Estimated by a model fitted to DFT

## Ibam SiS2(100) on Amm2 BaTiO3(010)
estimated r²SCAN+rVV10 results
work of separation: 0.26 J/m^2

## Pm-3m TmIn3(110) on Cc Ga2Se3(010)
estimated r²SCAN+rVV10 results
remark: this method failed a lab check: work of separation
work of separation: 1.34 J/m^2

## P63/mmc Ru(10-10) on Fd-3m NdMg2(110)
estimated r²SCAN+rVV10 results
work of separation: 3.69 J/m^2

## P4/mbm V3B2(110) on P63/mmc Ru(0001)
estimated r²SCAN+rVV10 results
work of separation: 5.81 J/m^2